# Output of a DFT surrogate for materials that may not exist

| formula | space group | theory | result |
|---|---|---|---|
| Na6MoO6 | R-3 | ML-r2SCAN + SOC | spin-splitting parameter α of the valence band 0.000 eV Å |
| ZnMn4Se8 | F-43m | ML-DFT-r2SCAN | spin polarisation P(EF) 96 % |
| ZrTiNb | P3m1 | ML-DFT-r2SCAN | K/G 3.9 |
| La2ZnAgTe6 | P212121 | ML-r2SCAN+rVV10 | volume per atom 29 Å3/atom |
| Sc2ZnCu4Si4 | Immm | ML-DFT-r2SCAN | R at λ = 633 nm 52 % |
| C12H12N2O6 | Fdd2 | ML-DFT-r2SCAN | elastic stiffness constant C44 9 GPa |
| NiRh4Pd5 | P1 | ML-DFT-r2SCAN | product of electrical resistivity ρ and carrier mean free path λ 9 ×10⁻¹⁶ Ω m² |
| Cu2KF5 | Pnma | ML-r2SCAN shifted to the HSE06 gap | constringence 40 |